Machine-learning estimates, not calculations

We ran estimated HSE on Sn on Si's site next to Zn on Si's site in β-Si3N4 in P63/m and found that its pair binding energy (energy released on pairing) for Sn_Si^{2-} + Zn_Si^{2-} → (Sn_Si–Zn_Si)^{4-} is -1.47 eV. When Ag on Si's site next to Ge on Si's site in α-quartz SiO2 in P3221 is calculated with ML-HSE, the pair binding energy (energy released on pairing) for n-type limit, E_F = E_c is -0.5 eV.